Approximate values: calculated results with some random noise added.

The approximate r2SCAN with HSE06 band edges electron Schottky barrier for W2B on GaN(000-1) (remark: this method failed its lab check) is 0.3 eV.
For the dopant energy at the interface relative to that in bulk GaN for the Al0.25Ga0.75N/GaN(0001) heterojunction with an interfacial S_N defect (areal density 2.85 × 10¹⁴ cm⁻²), the approximate r²SCAN value is about 0.0 eV.
With the approximate r²SCAN functional, the change in the band offsets of Si0.75Ge0.25 relative to Si for substitutional C on Ge or Si sites at the Si0.75Ge0.25/Si(110) interface (areal density 1.19 × 10¹⁴ cm⁻²) (remark: the alloy is an ordered stand-in) works out to -0.01 eV.
Note on B migration by the interstitial mechanism in BeO (P63mc, wurtzite, charge +3) (remark: r2SCAN's barrier changed by +0.32 eV from the smaller supercell to the larger, so it may not be converged in the cell's size): 3D migration barrier with approximate HSE is about 2.0 eV.
The entry for Al on Zr's site next to N on O's site in monoclinic ZrO2 (P21/c) records the approximate r²SCAN ΔE relative to the closest pair (lowest found, q = -2, d = 4.52 Å) as 0.17 eV.
This section concerns migration of the Cd_{Be}–Va_{Be} pair in wurtzite BeO (P63mc, No. 186, q=-2), whose migration barrier in the (0 0 1) plane in approximate HSE is about 2.90 eV.
Based on approximate r²SCAN, the dopant energy at the interface relative to that in bulk Al0.25Ga0.75As for silicon sitting on aluminum or gallium sites where the Al0.25Ga0.75As layer meets the underlying GaAs(001) (areal density 0.78 × 10¹⁴ cm⁻²) is estimated at about -0.02 eV.
The entry for Ge0.9375Sn0.0625/Zn0.4375Mg0.5625S on GaAs(110) (remark: this method failed a lab check: barrier for electrons) records the approximate HSE06 + SOC conduction band discontinuity ΔEc (positive if higher in Zn0.4375Mg0.5625S) as about 0.41 eV.
Checked the approximate r2SCAN (VASP, unrelaxed, k points: 4) segregation energy E_seg from the bulk for Se-doped a-Ti0.50Si0.50/Si contact sample 11 (dopant on Si site 3, layer 1, coordination: 6 Ti + 2 Si) and got about -1.7 eV.
The approximate HSE binding energy of the complex for neutral defects (energy released on pairing) for Be on Ga's site next to Hf on Ga's site in β-Ga2O3 (C2/m) is about 3.01 eV.
The maximum saddle-point energy of jumps in which the solute moves for Ga migration by the vacancy mechanism in C (Fd-3m, diamond-cubic, on C's site, paired with a vacancy of C, charge -2, unpaired electrons: 1) (remark: r2SCAN's barrier changed by -0.39 eV from the smaller supercell to the larger, so it may not be converged in the cell's size), according to approximate r²SCAN, is about 7.88 eV.
We consider tetragonal Nb4O5(101) on top of cubic NdSe(100), for which the approximate r2SCAN+rVV10 ideal work of separation (W_sep) is about 1.8 J/m^2.
